Approximate values from a learned model (not simulated directly)

Calculations on In₃BrF₂ in P2₁3 with ML-r2SCAN yield an E_form of -1.44 eV/atom.
Calculations on PrPaNi₂In in Cmmm with ML-r2SCAN yield an E_form of -0.43 eV/atom.
With ML-r2SCAN, we obtain for Ag₂HfTi₂Pb₆ in P3̄1m an E_form of -0.01 eV/atom.
With ML-r2SCAN, we obtain for MgZn2Al2 in P3m1 an E_form of 0.01 eV/atom.